Estimates from a network trained on simulations for real and hypothetical materials.

film of PdCu3(111) on cubic HfO2(111) / ML-r2SCAN+rVV10 (remark: this method failed a lab check) / work per unit area to separate the interface into two free surfaces 1.00 J/m^2
Pt2Sn3 on top of diamond(001) / ML-r2SCAN with HSE06 band edges (remark: this method failed a lab check) / n-type Schottky barrier 4.56 eV
monolayer SnSe2/W(111) interface / ML-r2SCAN+rVV10 with HSE06 band edges (remark: this method failed a lab check) / n-type Schottky barrier 0.34 eV
Cs4LaCe3S8 (No. 166) / ML-r2SCAN+rVV10 / formation energy from the elements -2.15 eV/atom
Cs4BaBr6 (Cmcm) / ML-r2SCAN and r2SCAN+rVV10 / electronic contribution to the dielectric constant 2.69
Ge0.36As0.25Te0.22Sb0.17 glass / ML-r2SCAN+rVV10 (remark: a learned potential made the glass) / tensile modulus 36.2 GPa
La6GeP2S3 (No. 12) / ML-r2SCAN+rVV10 / K0 78 GPa
non-crystalline Ta0.83Zr0.17 / ML-r2SCAN (remark: a learned potential made the glass; the modulus is about 15% above a fully relaxed glass's) / tensile modulus 115 GPa
TaTi4B8W3 (No. 164) / ML-r2SCAN / predicted bandgap energy 0.00 eV
Si4GeH2AuBr4(010) slab (No. 2) / ML-r2SCAN / E_surf 0.04 J/m^2
Ni3Fe4(AsO4)6(100) slab (No. 2), from the bulk band edges / ML-HSE06 / ionisation energy 9.08 eV
TlRb2BO3 (Pnma), (111) surface / ML-r2SCAN+rVV10 / E_surf 0.37 J/m^2
Cs2KGaF6 (No. 225) / ML-r2SCANh / electronic contribution to the dielectric constant 2.15
Ge0.67Si0.18Nb0.15O2.08 glass / ML-r2SCAN+rVV10 (remark: a learned potential made the glass) / formation energy E_f -2.12 eV/atom
C12H13NO4S (No. 2) / ML-r2SCAN+rVV10 / effective mass of holes 9.4 m_0
YCuSe2 (No. 156) / ML-r2SCAN and r2SCAN+rVV10 / static dielectric constant 14.6
Ra4NdBi3O12 (Im-3m) / ML-r2SCAN / ωp 1.98 eV
Y7Ga49Ir14PtAu (No. 8) / ML-r2SCAN / shear modulus of elasticity 56 GPa
NiBaSn (No. 166) / ML-r2SCAN, quasi-harmonic to first order / average linear CTE at 300 K (r2SCAN) 15.2 10⁻⁶/K
TaCd7Ge8As12P4 (P1) / ML-r2SCAN / K0 62 GPa
La3PdIn (Pm-3m) / ML-r2SCAN / predicted bandgap energy 0.00 eV
SrHfO3(001)/YNiBi(110) stack / ML-r2SCAN+rVV10 with HSE06 band edges / barrier height for holes going from SrHfO3 to YNiBi -4.38 eV
LaRh on amorphous Al2O3 / ML-r2SCAN (remark: a learned potential made the glass) / unrelaxed work of separation 2.33 J/m^2
P-62m TaN(11-20) on P-3m1 La2O3(0001) / ML-r2SCAN+rVV10 (remark: this method failed a lab check) / work per unit area to separate the interface into two free surfaces 1.32 J/m^2